| Compound | Space group | Case | Functional | Median speed (heat carriers) [km/s] |
|---|---|---|---|---|
| AsBi₂O₁₀PaSr₂ | R3̄ | at T = 300 K | ML-DFT (r2SCAN) | 2.15 |